Learned estimates of DFT results for possibly hypothetical materials.

compound & symmetry & case & functional & remark & result \\
\hline
amorphous Si89P11 oxynitride with 28% N & - & - & ML-r²SCAN with HSE06's shift & a learned potential made the glass; this method failed a lab check & estimated optical gap E$_{opt}$ from Tauc extrapolation 5.60 eV \\
zircon-type CrErO$_4$ & - & - & ML-HSE06 & 4f levels left out & estimated band gap E$_g$ 1.90 eV \\
NiF$_2$ & #141 & interstitial nickel (Ni$_{i}$) diffusion, ion charge: 2, path: the easiest & ML-HSE06 on a learned potential's paths & - & migration energy 0.96 eV \\
Cmcm HfGe2(010) on Pm-3m CsAu(110) & - & - & ML-r²SCAN+rVV10 with HSE06 band edges & this method failed a lab check & E$_c$ − E$_F$ at the interface -0.02 eV \\